ML estimates for known or invented materials:

ML-r²SCAN predicts that Ni₃TiSc₃N₈ (R-3m) has a ρ × λ (worst axis) of 45 ×10⁻¹⁶ Ω m².

ML-r²SCAN gives Bi₃Pd₄Cu (Fmmm) an elastic stiffness C13 of 92 GPa.

ML-r2SCAN+rVV10 shifted to the HSE06 gap predicts that Rb₄Hf₂I₂Br₅Cl₅ (C2/c) has a long-wavelength refractive index of 1.9.

ML-r²SCAN predicts that Ca2Ru3In (P4/mmm) has an elastic stiffness C44 of 43 GPa.

ML-DD-RSH-CAM gives a Hᵢ center in cation-ordered rock-salt lithium orthoniobate (remark: further charges may be stable) a transition level ε(0/−) measured down from the CBM of 1.4 eV.

ML-r²SCAN predicts that Zr₅Sc₅Zn₅Sb₂Te (Immm) has a speed of longitudinal sound waves of 5.0 km s⁻¹.

ML-r²SCAN gives Ba₂ZnGe₂SeS₆ (P-42₁m) an electron polaron stabilization energy of 40 meV.

ML-r²SCAN gives Hf₂AlGe₃ (P2₁2₁2) a Poisson coefficient of 0.21.